According to ML-r2SCAN+rVV10, amorphous Te0.66Nb0.28Bi0.06O2.11 (remark: a learned potential made the glass) has a Young's modulus of 53 GPa.
At the ML-r2SCAN+rVV10 level, amorphous silicon magnesium oxynitride (Mg/(Si+Mg) = 0.13, N/(N+O) = 0.9) (remark: a learned potential made the glass) shows a Young's modulus of 229 GPa.
At the ML-r²SCAN level, amorphous Co0.62P0.38 (remark: a learned potential made the glass; the modulus is about 15% above a fully relaxed glass's) shows a Young's modulus of 177 GPa.
At the ML-r2SCAN+rVV10 level, amorphous Ga20Te62Se18 (remark: a learned potential made the glass) shows a Young's modulus of 22 GPa.
At the ML-r2SCAN+rVV10 level, amorphous Co57Hf24Sr10Ta9 oxide (remark: a learned potential made the glass) shows a Young's modulus of 103 GPa.
According to ML-r2SCAN+rVV10, amorphous Se0.27S0.26Sb0.24Ge0.23 (remark: a learned potential made the glass) has a Young's modulus of 23 GPa.
At the ML-r2SCAN+rVV10 level, amorphous Al0.57Zn0.43O1.28 (remark: a learned potential made the glass) shows a Young's modulus of 119 GPa.
At the ML-r²SCAN level, amorphous Ni0.49Ti0.29Nb0.12Zr0.1 (remark: a learned potential made the glass; the modulus is about 15% above a fully relaxed glass's) shows a Young's modulus of 107 GPa.
According to ML-r2SCAN+rVV10, amorphous Si0.48B0.27Al0.25O1.74 (remark: a learned potential made the glass) has a Young's modulus of 60 GPa.
At the ML-r2SCAN+rVV10 level, amorphous Si42Na27P22Ba9 oxide (remark: a learned potential made the glass) shows a Young's modulus of 45 GPa.
At the ML-r2SCAN+rVV10 level, amorphous Se0.53Te0.24Ge0.23 (remark: a learned potential made the glass) shows a Young's modulus of 15 GPa.
At the ML-r2SCAN+rVV10 level, amorphous Se0.68Sr0.24Sb0.08 (remark: a learned potential made the glass) shows a Young's modulus of 25 GPa.
According to ML-r2SCAN+rVV10, amorphous S19Se81 (remark: a learned potential made the glass) has a Young's modulus of 11 GPa.
According to ML-r2SCAN+rVV10, amorphous Y0.81Zr0.1Hf0.06Te0.03O1.59 (remark: a learned potential made the glass) has a Young's modulus of 116 GPa.
At the ML-r²SCAN level, amorphous Fe0.54Ni0.17B0.15W0.14 (remark: a learned potential made the glass; the modulus is about 15% above a fully relaxed glass's) shows a Young's modulus of 167 GPa.
According to ML-r2SCAN+rVV10, amorphous aluminum lanthanum silicon oxynitride (La/(Al+La+Si) = 0.21, Si/(Al+La+Si) = 0.16, N/(N+O) = 0.5) (remark: a learned potential made the glass) has a Young's modulus of 144 GPa.